Machine-learning estimates, not calculations

formula  theory  remark  W_sep [J m-2]
La(001)/Ta-ended TaN(10−12) (tungsten carbide type)  estimated r2SCAN+rVV10  this method has passed no lab check, and failed one on pairs that react  2.71
Pm-3m LaCd(110) on P4/mmm TaRu(101)  estimated r2SCAN+rVV10  -  2.92
C2 Ni5Ge3(100) on Im-3m Cr(100)  estimated r2SCAN+rVV10  -  3.9
SiO2(001) (I-42d) covered by bcc Cr(110)  estimated r2SCAN+rVV10  this method failed a lab check: work of separation  2.61
P6/mmm LaZn5(10-10) on P42/nmc Nb4O5(101)  estimated r2SCAN+rVV10  -  2.32
R-3m RbHoO2(0001) on F-43m BAs(111)A  estimated r2SCAN+rVV10  -  0.42
cubic Li2S(111) covered by rhombohedral NaTmS2(0001)  estimated r2SCAN+rVV10  -  0.65
R-3m AgScO2(01-12) on R-3m NaTlO2(10-14)  estimated r2SCAN+rVV10  -  1.39
ε-Cu15Si4(110) covered by cubic ScPt(110)  estimated r2SCAN+rVV10  -  3.07
P63/mmc Tm(0001) on P63/mmc Ti2GaC(0001)  estimated r2SCAN+rVV10  -  3.43
fcc Cu(100) covered by rutile-type RuO2(101)  estimated r2SCAN+rVV10  -  1.93
α-Ga(100) covered by tetragonal SrGa4(101)  estimated r2SCAN+rVV10  -  1.34
tetragonal Hf5Te4(110) covered by NaCl-type ThSe(100)  estimated r2SCAN+rVV10  -  0.9
Pnma Ca2Si(001) on Fd-3m Si(100)  estimated r2SCAN+rVV10  -  1.97
Amm2 BaTiO3(010) on Pnnm InS(100)  estimated r2SCAN+rVV10  -  0.53
Pnna BiNbO4(100) on I-42m Zr3GeO8(101)  estimated r2SCAN+rVV10  -  1.92
I41/amd Sn(110) on Fm-3m Li2S(110)  estimated r2SCAN+rVV10  this method failed a lab check: work of separation  0.45
tetragonal TiAlN2(110) [rock salt (100)] covered by L12 PaIr3(111)  estimated r2SCAN+rVV10  -  2.64
Fm-3m Yb(111) on Fm-3m BaF2(111)  estimated r2SCAN+rVV10  this method failed a lab check: work of separation  0.57
scheelite-type CaZnF4(101) covered by orthorhombic Y3Ge4(001)  estimated r2SCAN+rVV10  this method failed a lab check: work of separation  1.79
cubic Tl2PtCl6(110) covered by tetragonal AlInP2(100) [zincblende (110)]  estimated r2SCAN+rVV10  -  0.56
cubic FeNi3(110) covered by orthorhombic BaPd(010)  estimated r2SCAN+rVV10  -  1.85
orthorhombic Sc2S3(001) covered by pyrite-type PdAs2(110)  estimated r2SCAN+rVV10  this method failed a lab check: work of separation  0.74
monoclinic As2S3(010) covered by rhombohedral Sb2Te3(0001)  estimated r2SCAN+rVV10  -  0.24
Fm-3m ScB12(111) on P63/mmc Ti2GaC(0001)  estimated r2SCAN+rVV10  -  8.41
cubic LiI(111) covered by D88 Ti5Si3(10-11)  estimated r2SCAN+rVV10  this method failed a lab check: work of separation  0.92
6H SiC(0001)B covered by trigonal TiSe2(0001)  estimated r2SCAN+rVV10  this method failed a lab check: work of separation  0.92
orthorhombic Bi2TeO6(010) covered by C49 ZrSi2(001)  estimated r2SCAN+rVV10  this method failed a lab check: work of separation  3.02
cubic ZnSe(110) covered by 2H delafossite AgAlO2(10-10)  estimated r2SCAN+rVV10  -  0.57
rhombohedral LaCuO2(11-20) covered by α-Al(111)  estimated r2SCAN+rVV10  this method failed a lab check: work of separation  1.18
B1 MgO(100) covered by NaCl-type NdN(100)  estimated r2SCAN+rVV10  -  0.65
Be(0001)/zircon-structured YPO4(100)  estimated r2SCAN+rVV10  this method failed a lab check: a work of adhesion's change between two substrates  0.74